Surrogate-model predictions

{"formula": "monoclinic ZrO2", "case": "Ga at a site normally held by O paired with the N-on-O substitution at nearest-neighbour distance", "xc": "ML-HSE06", "remark": "shallow levels aren't counted", "charge transition level (+2/0) below the conduction band minimum [eV]": 2.17}
{"formula": "α-Al2O3", "sg": "R-3c", "case": "Sn substituting for Al next to a single H interstitial", "xc": "ML-estimated HSE06", "remark": "shallow levels aren't counted", "ε(-1/-2) above the valence band maximum [eV]": 6.6}
{"formula": "zinc-blende GaAs", "case": "P on Ga's site next to Si on Ga's site", "xc": "estimated HSE06", "remark": "shallow levels aren't counted", "transition level above valence band (+3/+1) [eV]": 0.49}
{"formula": "InGaZnO4", "case": "interstitial Co atom, q = 0, ordered crystalline", "xc": "ML-r2SCAN", "migration enthalpy [eV]": 0.36}